Output of a DFT surrogate (not simulated directly):

compound, symmetry, method, result
CaMg₂Re₂N₇, "P1, No. 1", ML-HSE, electronic dielectric constant 5.11
Be₂SnSiN₄, "Pc, No. 7", ML-r²SCAN, electronic dielectric constant 4.94
CaLaCoTeO6, Pc, "ML-HSE06, on the structure from r2SCAN+U", electronic dielectric constant 4.28
SbO₂(OH), "P1̄, No. 2", ML-HSE, electronic dielectric constant 3.22
Cs₂ReCl₆, "Fm3̄m, No. 225", ML-HSE, electronic dielectric constant 3.02
Mn3Fe4Ti6O24, P-1, ML-r2SCAN+U and HSE06, electronic dielectric constant 6.20
Mg2BeC3N6, P2/c, ML-HSE, electronic dielectric constant 3.37
La₂NiCoO₆, "P2₁/c, No. 14", ML-HSE, electronic dielectric constant 7.71
Ba2SnO3F2, Pnma, ML-r2SCAN and r2SCAN+rVV10, electronic dielectric constant 3.16
CuHg₂AlTe₄, "I4̄, No. 82", ML-r²SCAN, ε_∞ (r2SCAN) 11.7
Cs₂BaPaSe₄, "P2/m, No. 10", ML-r²SCAN, ε_∞ (r2SCAN) 4.74
CsAg2AlF6, R-3, ML-HSE, electronic dielectric constant 2.31
SrCdF6, R-3, ML-HSE, electronic dielectric constant 2.47
Mg₂RuO₄, "R32, No. 155", ML-r²SCAN, ε_∞ (r2SCAN) 6.44
La₆MgSn₂S₁₄, "P3, No. 143", ML-r²SCAN, electronic dielectric constant 6.45
KNa2BO3, Pmmn, ML-HSE, electronic dielectric constant 2.33
Cu2MoS4, I-42m, ML-r²SCAN, electronic dielectric constant 6.91
Mg₁₁Cd₄SnTe₁₆, "I4̄2m, No. 121", ML-r²SCAN, ε_∞ (r2SCAN) 5.96
CaBi₃O₄Br₃, "I4mm, No. 107", ML-HSE, electronic dielectric constant 5.32
MnRhSnO6, P42nm, ML-r2SCAN+U and HSE06, electronic dielectric constant 8.1
ZnAlNOF₆, "C2/m, No. 12", ML-r2SCAN and HSE06, electronic dielectric constant 2.12
Sr₄BaO₅, "I4/m, No. 87", ML-PBE0, electronic dielectric constant 3.40
Sb₂GaCrO₆, "R3, No. 146", "ML-HSE06, on the structure from r2SCAN+U", electronic dielectric constant 4.82
Lu₄Ti₃O₁₂, "P1, No. 1", ML-HSE, electronic dielectric constant 4.46
BiCdAlS4, P4/nnc, ML-r²SCAN, ε_∞ (r2SCAN) 6.91
KAl2P2, P63/mmc, ML-HSE, electronic dielectric constant 6.92
AuGaO₂, "R3̄m, No. 166", ML-HSE, electronic dielectric constant 6.33
Hf₁₄Zr₃PtO₃₆, "Cm, No. 8", ML-r²SCAN, electronic dielectric constant 4.89
NiAl₂TiO₆, "R3, No. 146", ML-r2SCAN+U and HSE06, electronic dielectric constant 4.13
CsCrUO6(OH)·H2O, P21/c, ML-r²SCAN, ε_∞ (r2SCAN) 3.00
K₄MgMo₃O₁₂, "P1̄, No. 2", ML-r²SCAN, electronic dielectric constant 2.66
Na2SbF6, P-1, ML-r²SCAN, ε_∞ (r2SCAN) 2.15